Crystal  Space group  System  Functional  Result
Zn2Ga3CrO8  Pmmm, #47  for T = 300 K  ML-r2SCAN+U  median speed of heat-carrying phonons 3.79 km s⁻¹
ScMg2Zn6  Immm  -  ML-r²SCAN  cohesion energy 1.96 eV atom⁻¹